Estimates from a network trained on simulations for known or invented materials (not simulated directly):

Calculations on LaAlCuGa2 (space group I-4m2) with ML-r²SCAN yield an interband ε_2 at 1.5 eV of 24. With ML-r²SCAN, we obtain for AuSn2In4Ba (space group R-3m) an interband ε_2 at 1.5 eV of 34.